Rough figures, taken from calculations and perturbed at random

compound & symmetry & system & method & remark & result \\
\hline
4H-carborundum & - & (B$_\text{C}$–B$_\text{C}$) defect complex & approximate HSE & - & binding energy of the complex for B$_\text{C}^{-}$ + B$_\text{C}^{0}$ -> (B$_\text{C}$-B$_\text{C}$)$^{-}$ (> 0 is attractive) 1.09 eV \\
diamond-cubic germanium & No. 227 & (In$_\text{Ge}$–N$_\text{Ge}$) defect complex & approximate HSE & - & binding energy of the complex for In$_\text{Ge}^{-}$ + N$_\text{Ge}^{0}$ -> (In$_\text{Ge}$-N$_\text{Ge}$)$^{-}$ (> 0 is attractive) 0.84 eV \\
ferroelectric orthorhombic hafnium dioxide & - & (Si$_\text{Hf}$–Si$_\text{Hf}$) defect complex & approximate HSE & the host may rearrange around Si_Hf–Si_Hf(+2) & binding energy of the complex for Si$_\text{Hf}^{+}$ + Si$_\text{Hf}^{+}$ -> (Si$_\text{Hf}$-Si$_\text{Hf}$)$^{2+}$ (> 0 is attractive) 1.05 eV \\
bixbyite indium sesquioxide & - & (Sn$_\text{In}$–Zn$_\text{In}$) defect complex & approximate HSE & - & binding energy of the complex for E$_{F}$ at midgap (> 0 is attractive) 0.65 eV \\
diamond cubic elemental silicon & No. 227 & (As$_\text{Si}$–Sn$_\text{Si}$) defect complex & approximate HSE & - & binding energy of the complex for neutral defects (> 0 is attractive) 0.63 eV \\
α-gallium(III) nitride & - & (Zn$_\text{Ga}$–Ga$_\text{i}$) defect complex & approximate HSE & Zn_Ga–Ga_i(0) has rearranged away from the named sites & binding energy of the complex for Zn$_\text{Ga}^{-}$ + Ga$_\text{i}^{+}$ -> (Zn$_\text{Ga}$-Ga$_\text{i}$)$^{0}$ (> 0 is attractive) 0.79 eV \\
monoclinic zirconium oxide & No. 14 & (N$_\text{O}$–Sr$_\text{Zr}$) defect complex & approximate HSE & N_O–Sr_Zr(0) has rearranged away from the named sites; the host may rearrange around N_O–Sr_Zr(0); the host may rearrange around Sr_Zr(0) & binding energy of the complex for neutral defects (> 0 is attractive) 2.7 eV \\
β-Ga2O3 & C2/m & S on O's site next to interstitial Ga & approximate HSE & S_O–Ga_i(+7) may not be converged; S_O(+4) may not be converged; the host may rearrange around S_O(+4) & binding energy of the complex for Fermi level at the host's own trapped hole's level (> 0 is attractive) -2.19 eV \\
cuprite dicopper oxide & - & (N$_\text{O}$–Na$_\text{Cu}$) defect complex & approximate HSE & - & binding energy of the complex for N$_\text{O}^{-}$ + Na$_\text{Cu}^{0}$ -> (N$_\text{O}$-Na$_\text{Cu}$)$^{-}$ (> 0 is attractive) -0.87 eV \\
alpha-quartz silicon dioxide & No. 154 & (S$_\text{O}$–Na$_\text{i}$) defect complex & approximate HSE & - & binding energy of the complex for E$_{F}$ at midgap (> 0 is attractive) -2.99 eV \\
cubic diamond (carbon) & - & (Mg$_\text{C}$–V$_\text{C}$) defect complex & approximate HSE & - & binding energy of the complex for E$_{F}$ at midgap (> 0 is attractive) 8.5 eV \\
alpha-quartz GeO2 & P3121 & Hf on Ge's site next to a vacancy of O & approximate HSE & - & binding energy of the complex for neutral defects (> 0 is attractive) -0.31 eV \\
rock-salt magnesia & - & (B$_\text{Mg}$–F$_\text{O}$) defect complex & approximate HSE & B_Mg–F_O can rearrange into a lower defect & binding energy of the complex for neutral defects (> 0 is attractive) 1.86 eV \\
alpha-aluminium oxide & No. 167 & (La$_\text{Al}$–La$_\text{Al}$) defect complex & approximate HSE & - & binding energy of the complex for La$_\text{Al}^{0}$ + La$_\text{Al}^{0}$ -> (La$_\text{Al}$-La$_\text{Al}$)$^{0}$ (> 0 is attractive) 0.08 eV \\
monoclinic ordered Hf$_{0.5}$Zr$_{0.5}$O$_{2}$ & No. 7 & (Mg$_\text{Hf}$–W$_\text{Hf}$) defect complex, an ordered alloy & approximate HSE & the host may rearrange around Mg_Hf–W_Hf(+3); the host may rearrange around Mg_Hf(+1); a lower state of Mg_Hf(+1) may be missing & binding energy of the complex for Mg$_\text{Hf}^{+}$ + W$_\text{Hf}^{2+}$ -> (Mg$_\text{Hf}$-W$_\text{Hf}$)$^{3+}$ (> 0 is attractive) 0.22 eV \\
wurtzite zinc(II) oxide & - & (Ag$_\text{Zn}$–In$_\text{Zn}$) defect complex & approximate HSE & - & binding energy of the complex for Ag$_\text{Zn}^{0}$ + In$_\text{Zn}^{+}$ -> (Ag$_\text{Zn}$-In$_\text{Zn}$)$^{+}$ (> 0 is attractive) 0 eV \\
zinc-blende CdTe & F-43m & Na on Cd's site next to Na on Cd's site & approximate HSE & - & binding energy of the complex for E$_{F}$ at the CBM (> 0 is attractive) -0.16 eV \\
InGaZnO4 & P2/m & F on O's site next to N on O's site, an ordered alloy & approximate HSE & - & binding energy of the complex for F$_\text{O}^{+}$ + N$_\text{O}^{0}$ -> (F$_\text{O}$-N$_\text{O}$)$^{+}$ (> 0 is attractive) 0.1 eV \\
anatase TiO2 & I41/amd & interstitial H next to interstitial H & approximate HSE & - & binding energy of the complex for neutral defects (> 0 is attractive) -0.35 eV \\
hexagonal boron nitride & - & (B$_\text{N}$–H$_\text{i}$) defect complex & approximate HSE & - & binding energy of the complex for B$_\text{N}^{0}$ + H$_\text{i}^{-}$ -> (B$_\text{N}$-H$_\text{i}$)$^{-}$ (> 0 is attractive) 2.54 eV \\